Approximate values from a learned model for real and hypothetical materials (not calculations):

Formula & Symmetry & Theory & Predicted VBM–CBM gap [eV] \\
\hline
orthorhombic Lu$_4$Be$_3$O$_9$ & Pnn2, #34 & ML-HSE06 & 5.6 \\